{"formula": "rock-salt KF(100)/rock-salt KH(110), coincidence cell 3", "xc": "ML-r²SCAN+rVV10 with HSE06 band edges", "valence band offset ΔE_v (positive if lower in KH) [eV]": -3.9}
{"formula": "palmierite-type Sr₃V₂O₈(0001)/wurtzite-derived Zn₂PN₃(100)", "xc": "ML-r²SCAN+rVV10 with HSE06 band edges", "valence band offset ΔE_v (positive if lower in Zn₂PN₃) [eV]": -2.1}
{"formula": "R-3 ZnTiO3(0001) on Pm-3m ScF3(110), fit 2", "xc": "ML-r²SCAN+rVV10 with HSE06 band edges", "valence band offset ΔE_v (positive if lower in ScF₃) [eV]": 3.0}
{"formula": "TiSi2-type RuAl₂(111)/orthorhombic Ag₂BaSnSe₄(001)", "xc": "ML-r²SCAN+rVV10 with HSE06 band edges", "valence band offset ΔE_v (positive if lower in Ag₂BaSnSe₄) [eV]": 0.5}